Estimated by a model fitted to DFT

{"compound": "orthorhombic HfO2", "space_group": "No. 29", "system": "Ti–As complex (Ti_Hf–As_O)", "method": "ML-DFT-HSE06", "remark": "shallow levels aren't counted", "(5+/3+) level relative to the valence band maximum [eV]": 1.66}